# Neural-network predictions for known or invented materials

[ML-r²SCAN] RhIn/ZnS (001): interface energy E_int = 0.99 J/m²
[ML-r2SCAN+rVV10] rhombohedral Ga2Rh7As3 (R-3m): plasma energy ħω_p = 3.71 eV
[an ML model of a learned potential] non-crystalline Si0.38Mg0.35La0.18Ti0.09O1.08N0.32: density (d) = 3.75 g/cm3
[ML-r²SCAN] hexagonal PbPd6Mg (P-6): average linear thermal expansion coefficient at 300 K = 14.3 ppm/°C
[an ML model of a learned potential] non-crystalline SiO2–SrO–Al2O3 (57.7 mol% SiO2, 39.2 mol% SrO, 3.1 mol% Al2O3): density (d) = 3.25 g/cm3
[ML-r²SCAN] Ta3Zr on amorphous HfO2 (remark: a learned potential made the glass; this method failed a lab check): Φm,eff = 3.60 eV
[ML-r²SCAN] cubic zinc indium selenide (Fd-3m): high-frequency dielectric constant ε∞ (r2SCAN) = 8.2
[ML-r2SCAN+rVV10] amorphous Zr28S72 (remark: a learned potential made the glass): mass per unit volume = 3.69 g/cm3